# Properties predicted by machine learning for known or invented materials

With ML-r2SCAN, we obtain for the (301) face of W3S2 (P4/mbm) a work function φ of 4.38 eV.